Estimated by a model fitted to DFT

Q: What does surrogate HSE give for a defect pair of yttrium replacing gallium and the oxygen interstitial in wurtzite GaN (P63mc, hexagonal)?
A: The binding energy (neutral defects, positive = bound) is 0.54 eV.

Q: What does surrogate HSE give for a defect pair of the chromium interstitial and the potassium interstitial in low quartz (SiO2)?
A: The binding energy (Cr_i^•• + K_i^• → (Cr_i-K_i)^•••, positive = bound) is -1.42 eV.

Task: estimate the ML-HSE result for a defect pair of niobium replacing zirconium and niobium replacing zirconium in baddeleyite (ZrO2).
Answer: binding energy (neutral defects, positive = bound) 0.12 eV

Task: estimate the surrogate HSE result for a defect pair of molybdenum replacing aluminum and sulfur replacing nitrogen in 2H-AlN.
Answer: binding energy (neutral defects, positive = bound) 1.99 eV

Task: estimate the estimated HSE result for a defect pair of nitrogen replacing oxygen and the fluorine interstitial in ferroelectric orthorhombic HfO2.
Answer: binding energy (neutral defects, positive = bound) 1.65 eV

Q: What does ML-estimated HSE give for C on Si's site next to interstitial Cu in 3C-SiC (F-43m)?
A: The binding energy (C_Si^× + Cu_i^• → (C_Si-Cu_i)^•, positive = bound) is 0.77 eV.

Task: estimate the ML-estimated HSE result for a defect pair of fluorine replacing arsenic and gallium on the arsenic site in cubic GaAs.
Answer: binding energy (Fermi level in the middle of the gap, positive = bound) 1.37 eV

Q: What does ML-estimated HSE give for a defect pair of beryllium replacing hafnium and fluorine replacing oxygen in HfSiO4 (I41/amd, tetragonal)?
A: The binding energy (Be_Hf′′ + F_O′ → (Be_Hf-F_O)′′′, positive = bound) is -0.25 eV.

Task: estimate the surrogate HSE result for Si on Ga's site next to a vacancy of Ga in InGaZnO4 (P2/m) (an ordered alloy).
Answer: binding energy (Si_Ga^• + Va_Ga′′′ → (Si_Ga-Va_Ga)′′, positive = bound) 1.39 eV

Task: estimate the estimated HSE result for N on O's site next to Sn on Ga's site in β-Ga2O3 (C2/m).
Answer: binding energy (N_O′ + Sn_Ga^• → (N_O-Sn_Ga)^×, positive = bound) 0.77 eV

Task: estimate the estimated HSE result for interstitial F next to interstitial F in h-BN (P63/mmc).
Answer: binding energy (F_i′ + F_i′ → (F_i-F_i)′′, positive = bound) -0.47 eV

Q: What does ML-predicted HSE give for a defect pair of calcium replacing aluminum and the nickel interstitial in corundum (Al2O3)?
A: The binding energy (Fermi level at the conduction band minimum, positive = bound) is 0.09 eV.

Task: estimate the ML-estimated HSE result for a defect pair of a substitutional phosphorus dopant and the vanadium interstitial in diamond cubic Si.
Answer: binding energy (P_Si^• + vanadium_i^× → (P_Si-vanadium_i)^•, positive = bound) 0.19 eV

Q: What does estimated HSE give for Cl on P's site next to Mo on Ga's site in zinc-blende GaP (F-43m)?
A: The binding energy (Cl_P^•• + Mo_Ga^• → (Cl_P-Mo_Ga)^•••, positive = bound) is -0.36 eV.

Task: estimate the ML-estimated HSE result for a defect pair of boron replacing indium and nitrogen replacing oxygen in bixbyite In2O3 (Ia-3, cubic).
Answer: binding energy (B_In^× + N_O^• → (B_In-N_O)^•, positive = bound) 1.27 eV

Task: estimate the ML-predicted HSE result for a defect pair of a carbon vacancy and the cobalt interstitial in cubic diamond (C).
Answer: binding energy (Va_C′ + Co_i^× → (Va_C-Co_i)′, positive = bound) 6.93 eV

Task: estimate the estimated HSE result for a defect pair of aluminum replacing scandium and a vacant oxygen site in cubic Sc2O3.
Answer: binding energy (Al_Sc′ + Va_O′ → (Al_Sc-Va_O)′′, positive = bound) 0.17 eV

Q: What does ML-estimated HSE give for a defect pair of nitrogen replacing oxygen and the carbon interstitial in cassiterite (SnO2)?
A: The binding energy (N_O′ + C_i^•• → (N_O-C_i)^•, positive = bound) is 2.62 eV.

Task: estimate the estimated HSE result for a defect pair of arsenic replacing germanium and beryllium replacing silicon in zinc-blende Si0.5Ge0.5 (F-43m, cubic) (ordered alloy structure).
Answer: binding energy (Fermi level at the valence band maximum, positive = bound) 0.99 eV

Q: What does surrogate HSE give for a defect pair of aluminum replacing tungsten and fluorine replacing sulfur in tungstenite (WS2) (P63/mmc, hexagonal)?
A: The binding energy (Fermi level at the conduction band minimum, positive = bound) is 1.28 eV.

Task: estimate the ML-HSE result for a defect pair of hafnium replacing zinc and the sodium interstitial in zinc-blende ZnSe.
Answer: binding energy (neutral defects, positive = bound) 0.22 eV

Q: What does surrogate HSE give for a defect pair of a germanium vacancy and the nitrogen interstitial in diamond-cubic Ge?
A: The binding energy (Va_Ge^× + N_i^• → (Va_Ge-N_i)^•, positive = bound) is 2.08 eV.

Task: estimate the surrogate HSE result for a defect pair of iron replacing zinc and the beryllium interstitial in B4 ZnO.
Answer: binding energy (neutral defects, positive = bound) 0.28 eV

Q: What does ML-predicted HSE give for a defect pair of chlorine replacing sulfur and indium replacing zinc in zinc-blende ZnS (F-43m, cubic)?
A: The binding energy (Cl_S^• + In_Zn^• → (Cl_S-In_Zn)^••, positive = bound) is -0.51 eV.